Task: estimate the ML-DD-r2SCANH with spin-orbit coupling result for trigonal strontium beryllium arsenide (SrBe2As2) (space group P-3m1, No. 164).
Answer: excess of the least direct gap over the band gap by DD-r2SCANH 0.792 eV

Q: What does ML-DD-r2SCANH with spin-orbit coupling give for monoclinic potassium indium iodide (KInI4) (space group P2_1/c, No. 14)?
A: The excess of the least direct gap over the band gap by DD-r2SCANH is 0.003 eV.

Task: estimate the ML-DD-r2SCANH with spin-orbit coupling result for Ba5Sb2Te2 (space group Cc).
Answer: excess of the least direct gap over the band gap by DD-r2SCANH 0.004 eV

Task: estimate the ML-DD-r2SCANH with spin-orbit coupling result for trigonal KYb2AmBr2Cl4 (space group P3m1, No. 156).
Answer: excess of the least direct gap over the band gap by DD-r2SCANH 0.024 eV

Q: What does ML-DD-r2SCANH give for tetragonal sodium magnesium aluminum phosphide (NaMgAlP2) (space group I-4, No. 82)?
A: The excess of the least direct gap over the band gap by DD-r2SCANH is 0.064 eV.

Task: estimate the ML-DD-r2SCANH with spin-orbit coupling result for tetragonal silver phosphide (AgP3) (space group I-42d, No. 122).
Answer: excess of the least direct gap over the band gap by DD-r2SCANH 0.130 eV

Q: What does ML-DD-r2SCANH with spin-orbit coupling give for monoclinic platinum hafnium sulfide (PtHfS4) (space group P2/m, No. 10)?
A: The excess of the least direct gap over the band gap by DD-r2SCANH is 0.193 eV.

Q: What does ML-DD-r2SCANH with spin-orbit coupling give for ZnS2O5 (space group C2/c)?
A: The excess of the least direct gap over the band gap by DD-r2SCANH is 0.086 eV.

Task: estimate the ML-DD-r2SCANH with spin-orbit coupling result for K2Sc3Nb2CuO11 (space group Cmcm).
Answer: excess of the least direct gap over the band gap by DD-r2SCANH 0.023 eV

Q: What does ML-DD-r2SCANH with spin-orbit coupling give for Fr2GeAsSe4 (space group C2)?
A: The excess of the least direct gap over the band gap by DD-r2SCANH is 0.129 eV.

Task: estimate the ML-DD-r2SCANH with spin-orbit coupling result for monoclinic GeTa2O6 (space group Cc, No. 9).
Answer: excess of the least direct gap over the band gap by DD-r2SCANH 0.037 eV

Task: estimate the ML-DD-r2SCANH with spin-orbit coupling result for BaAl2Te4 (space group Cccm).
Answer: excess of the least direct gap over the band gap by DD-r2SCANH 0.149 eV

Task: estimate the ML-DD-r2SCANH with spin-orbit coupling result for trigonal barium yttrium oxide (BaYO3) (space group P3_121, No. 152).
Answer: excess of the least direct gap over the band gap by DD-r2SCANH 0.049 eV

Task: estimate the ML-DD-r2SCANH with spin-orbit coupling result for rhombohedral rubidium niobium oxide (RbNbO3) (space group R3c, No. 161).
Answer: excess of the least direct gap over the band gap by DD-r2SCANH 0.207 eV

Task: estimate the ML-DD-r2SCANH with spin-orbit coupling result for MgZn3Ga2Te4S3 (space group I-42m).
Answer: excess of the least direct gap over the band gap by DD-r2SCANH 0.004 eV

Q: What does ML-DD-r2SCANH with spin-orbit coupling give for KLuW2O8 (space group P2/c)?
A: The excess of the least direct gap over the band gap by DD-r2SCANH is 0.048 eV.

Task: estimate the ML-DD-r2SCANH with spin-orbit coupling result for KTlCl4 (space group P212121).
Answer: excess of the least direct gap over the band gap by DD-r2SCANH 0.000 eV

Task: estimate the ML-DD-r2SCANH with spin-orbit coupling result for orthorhombic sodium indium hydride (NaInH4) (space group Pnma, No. 62).
Answer: excess of the least direct gap over the band gap by DD-r2SCANH 0.104 eV

Q: What does ML-DD-r2SCANH with spin-orbit coupling give for orthorhombic aluminum tungsten oxide (Al2WO6) (space group Pnma, No. 62)?
A: The excess of the least direct gap over the band gap by DD-r2SCANH is 0.025 eV.

Q: What does ML-DD-r2SCANH with spin-orbit coupling give for orthorhombic cesium potassium fluoride (Cs3KF4) (space group Cmmm, No. 65)?
A: The excess of the least direct gap over the band gap by DD-r2SCANH is 0.011 eV.

Task: estimate the ML-DD-r2SCANH with spin-orbit coupling result for tetragonal P3SiO8 (space group I-42m, No. 121).
Answer: excess of the least direct gap over the band gap by DD-r2SCANH 0.071 eV

Q: What does ML-DD-r2SCANH with spin-orbit coupling give for trigonal BaPb2TeSe2 (space group P-3m1, No. 164)?
A: The excess of the least direct gap over the band gap by DD-r2SCANH is 0.007 eV.

Q: What does ML-DD-r2SCANH with spin-orbit coupling give for cubic sodium aluminum oxide (NaAlO2) (space group Fd-3m, No. 227)?
A: The excess of the least direct gap over the band gap by DD-r2SCANH is 0.001 eV.

Task: estimate the ML-DD-r2SCANH with spin-orbit coupling result for orthorhombic barium indium oxide (BaIn2O4) (space group Pnma, No. 62).
Answer: excess of the least direct gap over the band gap by DD-r2SCANH 0.044 eV

Task: estimate the ML-DD-r2SCANH with spin-orbit coupling result for monoclinic lithium niobium oxide (LiNbO3) (space group P2_1/m, No. 11).
Answer: excess of the least direct gap over the band gap by DD-r2SCANH 0.087 eV

Q: What does ML-DD-r2SCANH give for GdHo3H4S4 (space group P3m1) (remark: 4f levels left out)?
A: The excess of the least direct gap over the band gap by DD-r2SCANH is 0.346 eV.

Task: estimate the ML-DD-r2SCANH with spin-orbit coupling result for tetragonal SrB2Se4 (space group I-4, No. 82).
Answer: excess of the least direct gap over the band gap by DD-r2SCANH 0.059 eV

Q: What does ML-DD-r2SCANH with spin-orbit coupling give for monoclinic lanthanum vanadium oxide (LaVO4) (space group C2/c, No. 15)?
A: The excess of the least direct gap over the band gap by DD-r2SCANH is 0.043 eV.

Q: What does ML-DD-r2SCANH give for triclinic barium aluminum cadmium oxide (BaAl6CdO13) (space group P-1, No. 2)?
A: The excess of the least direct gap over the band gap by DD-r2SCANH is 0.058 eV.

Q: What does ML-DD-r2SCANH with spin-orbit coupling give for orthorhombic cesium rubidium bromide (CsRbBr4) (space group P2_12_12_1, No. 19)?
A: The excess of the least direct gap over the band gap by DD-r2SCANH is 0.014 eV.

Task: estimate the ML-DD-r2SCANH with spin-orbit coupling result for monoclinic Ba2B2O5 (space group P2_1/c, No. 14).
Answer: excess of the least direct gap over the band gap by DD-r2SCANH 0.023 eV

Q: What does ML-DD-r2SCANH with spin-orbit coupling give for tetragonal zinc molybdenum oxide (ZnMoO4) (space group I-4, No. 82)?
A: The excess of the least direct gap over the band gap by DD-r2SCANH is 0.136 eV.